Machine-learning estimates for materials that may not exist

| compound | space group | theory | estimated least direct gap slope with log volume [eV] |
|---|---|---|---|
| CrFe3Te4S12O4 | Imm2 | ML-r²SCAN+U | 0.95 |
| Ag2NiF8 | P21/c | ML-r²SCAN+U+rVV10 | 1.56 |